formula & symmetry & functional & stiffness matrix element C33 [GPa] \\
\hline
Ba1 Ir1 K6 & C2/c, monoclinic & ML-r2SCAN & 14 \\
Sr2IrAl8 & P4/mmm & ML-r2SCAN & 138 \\